Surrogate-model predictions

Task: estimate the ML-r2SCAN+rVV10 result for an orthorhombic Ca₃Ti₂O₇(100)/orthorhombic Sb₂Se₃(100) stack.
Answer: work of separation 0.35 J/m²

Q: What does ML-r2SCAN+rVV10 give for a tetragonal TaO₂(101)/tetragonal Pt₃Ge(101) stack?
A: The work of separation is 3.37 J/m².

Q: What does ML-r2SCAN+rVV10 give for a hexagonal Pd₂Ge(11-21)/SnSe(111) (Cmcm) stack (remark: this method failed a lab check: work of separation)?
A: The work of separation is 1.14 J/m².

Q: What does ML-r2SCAN+rVV10 give for a cubic Rh(111)/hexagonal V₂GaC(0001) stack?
A: The work of separation is 6.29 J/m².

Task: estimate the ML-r2SCAN+rVV10 result for Pm-3m VTc(111) on Pm-3m FeNi3(111).
Answer: work of separation 4.63 J/m²

Q: What does ML-r2SCAN+rVV10 give for Fm-3m TbTe(100) on Pm-3m MgPd(110)?
A: The work of separation is 1.26 J/m².

Q: What does ML-r2SCAN+rVV10 give for the V(110)/BeAl₂O₄(101) interface (remark: this method failed a lab check: a work of adhesion's change between two substrates)?
A: The work of separation is 2.18 J/m².

Q: What does ML-r2SCAN+rVV10 give for an orthorhombic BiCuS₂(001)/monoclinic Ag₂ZnSiS₄(010) stack?
A: The work of separation is 0.73 J/m².

Task: estimate the ML-r2SCAN+rVV10 result for a cubic YPt₂(110)/hexagonal Zr₅Si₃(10-10) stack.
Answer: work of separation 4.33 J/m²

Q: What does ML-r2SCAN+rVV10 give for a cubic V(110)/tetragonal NdOCl(001) stack (remark: this method failed a lab check: work of separation)?
A: The work of separation is 0.86 J/m².

Q: What does ML-r2SCAN+rVV10 give for a cubic CuI(111)B/rhombohedral Sb₂TeSe₂(0001) stack?
A: The work of separation is 0.28 J/m².

Q: What does ML-r2SCAN+rVV10 give for a tetragonal SrGa₄(112)/tetragonal MgF₂(110) stack (remark: this method failed a lab check: work of separation)?
A: The work of separation is 0.74 J/m².

Q: What does ML-r2SCAN+rVV10 give for a tetragonal CuAlTe₂(001)/rhombohedral LiRhO₂(10-14) stack?
A: The work of separation is 0.66 J/m².

Task: estimate the ML-r2SCAN+rVV10 result for a trigonal PdTe₂(0001)/tetragonal GeO₂(100) stack (remark: this method failed a lab check: work of separation).
Answer: work of separation 0.29 J/m²

Task: estimate the ML-r2SCAN+rVV10 result for a cubic HoS(100)/hexagonal Nb₄AlC₃(0001) stack.
Answer: work of separation 2.17 J/m²

Q: What does ML-r2SCAN+rVV10 give for a hexagonal SrPd₅(0001)/orthorhombic KO(111) stack (remark: this method failed a lab check: work of separation)?
A: The work of separation is 0.65 J/m².

Task: estimate the ML-r2SCAN+rVV10 result for I41/amd YSi2(001) on Im-3m Ta(100).
Answer: work of separation 4.4 J/m²

Task: estimate the ML-r2SCAN+rVV10 result for a cubic Fe(110)/cubic CdSe(111)A stack (remark: this method failed a lab check: work of separation).
Answer: work of separation 1.67 J/m²

Task: estimate the ML-r2SCAN+rVV10 result for Pbam Y4C5(010) on P21/m MoTe2(001).
Answer: work of separation 1.58 J/m²

Q: What does ML-r2SCAN+rVV10 give for a hexagonal Nb₄AlC₃(0001)/cubic Pb(111) stack?
A: The work of separation is 2.51 J/m².

Q: What does ML-r2SCAN+rVV10 give for a tetragonal Pt₃Ge(101)/cubic YH₂(111) stack?
A: The work of separation is 2.83 J/m².

Q: What does ML-r2SCAN+rVV10 give for the K(110)/CaMoO₄(001) interface (remark: this method failed a lab check: a work of adhesion's change between two substrates)?
A: The work of separation is 0.64 J/m².

Task: estimate the ML-r2SCAN+rVV10 result for the Al(001)/Zr-terminated Zr₂SnC(0001) interface (remark: this method has passed no lab check, and failed one on pairs that react).
Answer: work of separation 3.76 J/m²

Q: What does ML-r2SCAN+rVV10 give for a cubic Al(111)/hexagonal ThIr₅(10-10) stack?
A: The work of separation is 4.17 J/m².